{"compound": "C17H15ClO2S", "space_group": "P-1, no. 2", "method": "ML-r2SCAN+rVV10 shifted to the HSE06 gap", "E_onset (direct absorption, α = 1/μm) [eV]": 3.9}
{"compound": "Sr2Zn5In", "space_group": "Cmcm, no. 63", "method": "ML-r²SCAN", "resistivity–mean free path product (ρλ) [×10⁻¹⁶ Ω m²]": 20}
{"compound": "Sr2RhPt3In4", "space_group": "P-4m2, no. 115", "method": "ML-r²SCAN", "interband contribution to ε2 at 2 eV": 14}
{"compound": "AgSr3Ga", "space_group": "Cmcm, no. 63", "method": "ML-r2SCAN+rVV10", "Q_LSP (−ε′/ε″) at 633 nm": 0.9}
{"compound": "BaUCl6", "space_group": "R-3, no. 148", "method": "ML-r2SCAN+U", "m* of holes parallel to the (001) plane [mₑ]": 28}
{"compound": "Ca2CuZn2P3", "space_group": "P63/mmc", "system": "Fe on Zn's site", "method": "ML-HSE", "remark": "further charges may be stable", "donor level (+1/0) below Ec [eV]": 0.9}
{"compound": "Sr2HfSe4", "space_group": "P2_1/m, no. 11", "method": "ML-r2SCAN+rVV10 shifted to the HSE06 gap", "E_onset (direct absorption, α = 10/μm) [eV]": 3.6}
{"compound": "Sc2NiAuGa4", "space_group": "Amm2, no. 38", "method": "ML-r²SCAN", "ρλ figure of merit along the worst transport axis [×10⁻¹⁶ Ω m²]": 45}
{"compound": "BeSiB2N4", "space_group": "I-42m, no. 121", "method": "ML-r²SCAN", "bandgap pressure coefficient αP [meV/GPa]": -1}
{"compound": "Y3IrAl3SnP", "space_group": "R-3m, no. 166", "method": "ML-r²SCAN", "interband contribution to ε2 at 0.75 eV": 18}
{"compound": "K2TcBr2Cl4", "space_group": "C2/m", "method": "ML-r2SCAN+rVV10", "mh* along c [mₑ]": 2.7}
{"compound": "SrRu", "space_group": "Cmcm, no. 63", "system": "neutral V(Ru) center, Ru-rich conditions", "method": "ML-r²SCAN", "energy of formation with atoms fixed at their unrelaxed positions [eV]": 1.2}
{"compound": "SrSbAlS4", "space_group": "P2_1, no. 4", "method": "ML-r2SCAN+rVV10 and r2SCAN", "k²_max (thickness-shear mode) [%]": 2}
{"compound": "Sn4PtRh2Au3", "space_group": "I4mm, no. 107", "method": "ML-r²SCAN", "reflectivity (633 nm) [%]": 59}
{"compound": "FeNi8", "space_group": "I4/mmm, no. 139", "method": "ML-r²SCAN", "bare Drude plasma energy [eV]": 6.5}
{"compound": "Mg3Pt4Ga", "space_group": "P4/mmm, no. 123", "method": "ML-r²SCAN", "interband contribution to ε2 at 5 eV": 5.8}
{"compound": "Cu7BaN2", "space_group": "P4/mmm, no. 123", "method": "ML-r²SCAN", "σ_abs/V for a small spherical nanoparticle in water at λ = 700–1350 nm [μm²/μm³]": 8.3}
{"compound": "Cu6In3FeO12", "space_group": "P321", "method": "ML-r2SCAN+U", "energy separation to the next valence band of the same spin [eV]": 0.00}
{"compound": "Ge2SeS3", "space_group": "P3m1, no. 156", "system": "Ga(Ge) center", "method": "ML-HSE", "remark": "further charges may be stable", "donor level (+1/0) below Ec [eV]": 0.9}
{"compound": "CoTa2O6", "space_group": "P321, no. 150", "method": "ML-r2SCAN+U", "Young's modulus E [GPa]": 262}
{"compound": "Fe4Nb2O9", "space_group": "Cc, no. 9", "method": "ML-r2SCAN+U", "spontaneous magnetization [T]": 0.00}
{"compound": "AgAs2", "space_group": "Pna2_1, no. 33", "method": "ML-r²SCAN", "m*_DOS,h [mₑ]": 1.0}
{"compound": "RbCdAs", "space_group": "P4/nmm, no. 129", "method": "ML-DD-r2SCANH", "Eg^dir − Eg (DD-r2SCANH) [eV]": 0.00}
{"compound": "ZnAl4", "space_group": "Pbcm, no. 57", "method": "ML-r²SCAN", "C11 [GPa]": 137}